1. amorphous Au42Mg33Al20Se5 oxide: ML-r2SCAN+rVV10 (remark: a learned potential made the glass) Young's modulus 86 GPa
2. amorphous Si78P17Mg5 oxide: ML-r2SCAN+rVV10 (remark: a learned potential made the glass) Young's modulus 64 GPa
3. amorphous Ni47B37Ta16: ML-r²SCAN (remark: a learned potential made the glass; the modulus is about 15% above a fully relaxed glass's) Young's modulus 200 GPa
4. amorphous Sn-As-Ge (39 at.% As and 19 at.% Ge, balance Sn): ML-r2SCAN+rVV10 (remark: a learned potential made the glass) Young's modulus 46.4 GPa
5. amorphous Sc60Ti40 oxide: ML-r2SCAN+rVV10 (remark: a learned potential made the glass) Young's modulus 133 GPa
6. amorphous magnesium zirconium oxide (Mg0.93Zr0.07O1.07): ML-r2SCAN+rVV10 (remark: a learned potential made the glass) Young's modulus 126 GPa
7. amorphous Si0.316C0.684:H (5 at.% H, density 2.728 g/cm³): ML-r2SCAN+rVV10 (remark: a learned potential made the glass) Young's modulus 266 GPa
8. amorphous Se-Sb-Si (33 at.% Sb and 7 at.% Si, balance Se): ML-r2SCAN+rVV10 (remark: a learned potential made the glass) Young's modulus 17.4 GPa
9. amorphous Sb70Zn19La11 oxide: ML-r2SCAN+rVV10 (remark: a learned potential made the glass) Young's modulus 87 GPa
10. amorphous Se-Ge-Sb (27 at.% Ge and 20 at.% Sb, balance Se): ML-r2SCAN+rVV10 (remark: a learned potential made the glass) Young's modulus 23.3 GPa
11. amorphous SiGeON (25.8 at.% Si, 9.5 at.% Ge, 53.1 at.% O and 11.7 at.% N): ML-r2SCAN+rVV10 (remark: a learned potential made the glass) Young's modulus 83 GPa
12. amorphous tantalum gallium aluminum zirconium oxide (Ga/(Ta+Ga+Al+Zr) = 0.16, Al/(Ta+Ga+Al+Zr) = 0.11, Zr/(Ta+Ga+Al+Zr) = 0.1): ML-r2SCAN+rVV10 (remark: a learned potential made the glass) Young's modulus 97 GPa